Estimates, from a fitted model

compound | ML-estimated band gap [eV]
Rb4Al2Sb4S11: 2.22
cesium hafnium tungsten oxide (CsHf$_{0.43}$W$_{1.57}$O$_{6}$): 3.53
AgBr$_{15}$Cs$_{3}$K$_{2}$Sb$_{3}$: 2.25
Ba0.85Sr0.15CuSbSe3: 1.47
As$_{3}$Cd$_{4}$K$_{0.25}$Rb$_{0.75}$: 0.46
CCdClKO$_{3}$: 4.93
strontium zirconium oxide (Sr$_{2}$ZrO$_{4}$) (#62): 5.33
Fe$_{0.8}$Ga$_{0.2}$V$_{2}$BiO$_{8}$: 1.79
HgK$_{2}$P$_{2}$S$_{4}$: 2.52
Cd$_{2}$K$_{2}$O$_{12}$Se$_{3}$: 4.19
Cl$_{2}$Hg$_{3}$STe: 2.66
calcium strontium lanthanum sulfide (Ca$_{0.9}$Sr$_{0.1}$La$_{2}$S$_{4}$): 2.72
cadmium mercury selenide (Cd$_{0.73}$Hg$_{0.27}$Se): 0.95
strontium vanadium oxide (Sr$_{4}$VO$_{5}$): 2.10
YV$_{1.6}$AgP$_{0.4}$S$_{6}$: 1.18
Ca$_{2}$CuO$_{1.98}$Se$_{0.02}$Cl$_{2}$: 2.10
BiBr$_{2}$CuO: 1.49
As$_{2}$LaS$_{7}$Tl$_{2}$ (#14): 2.01
NaFeSe2: 0.82
LaLiSiTe$_{4}$: 1.39
Na$_{2}$Ca$_{0.9}$Sr$_{0.1}$V$_{4}$O$_{12}$: 2.92
AuBr$_{4}$C$_{5}$S$_{4}$: 1.85
HNNa$_{4}$: 2.28
Au$_{3}$FMg$_{5}$O$_{9}$: 2.49